compound, space group, method, reflectance (650 nm) [%]
yttrium hafnium boride YHf₂B₆, "I4/mmm, #139", ML-r2SCAN meta-GGA, 41.7
Mn₆Sb₃TeSe₂, "Cmcm, #63", ML-r2SCAN meta-GGA, 46.4
BaLa3Si4Pt2, P4/mbm, ML-r2SCAN meta-GGA, 45.9
Rh-Pd-Ag compound RhPdAg, "I4mm, #107", ML-r2SCAN meta-GGA, 70.7
GaCoAgIn, F-43m, ML-r2SCAN meta-GGA, 55.0
Cr-Ru-Rh compound Cr₂RuRh₉, "P4/mmm, #123", ML-r2SCAN meta-GGA, 75.5
MgPtGa6, R-3m, ML-r2SCAN meta-GGA, 67.7
Mg-Y-Sn compound MgYSn₆, "P4/mmm, #123", ML-r2SCAN meta-GGA, 80.1
Ba-Mn-Zn-Ga compound Ba₃Mn₇ZnGa₁₆, "I4/mmm, #139", ML-r2SCAN meta-GGA, 57.4
BaAlIn₆Pt₂Rh₄, "R3, #146", ML-r2SCAN meta-GGA, 53.7
hafnium tantalum carbide Hf₅TaC₆, "C2/m, #12", ML-r2SCAN meta-GGA, 38.2
Y-Cu-Mg compound Y₂Cu₂Mg, "P4/mbm, #127", ML-r2SCAN meta-GGA, 60.2
Y-V-Al compound YV₂Al₄, "I4/mmm, #139", ML-r2SCAN meta-GGA, 51.1
ordered Na₀.₈₇₅Li₀.₁₂₅Zn₂, "Fd3̄m, #227", ML-r2SCAN meta-GGA, 76.3
Mn-Pt-Al compound Mn₂Pt₂Al, "I4₁/amd, #141", ML-r2SCAN meta-GGA, 55.6
Mg4NiPt, P21/m, ML-r2SCAN meta-GGA, 64.6
SrIn₃AgSnAu, "P3̄m1, #164", ML-r2SCAN meta-GGA, 68.3
La3ZnPd2, P21/m, ML-r2SCAN meta-GGA, 59.7
As₃In, "Pm3̄m, #221", ML-r2SCAN meta-GGA, 69.2
Be₁₇SiPd₃Ru₃, "R3, #146", ML-r2SCAN meta-GGA, 50.9
CoSnSi, F-43m, ML-r2SCAN meta-GGA, 41.6
Y-Ni-Zn compound Y₂NiZn₅, "Cmcm, #63", ML-r2SCAN meta-GGA, 70.5
Sr-Rh-Ru compound Sr₂Rh₂Ru, "P4/m, #83", ML-r2SCAN meta-GGA, 54.2
Ca₃Y₃Sc₂AlIn₃, "P4mm, #99", ML-r2SCAN meta-GGA, 55.6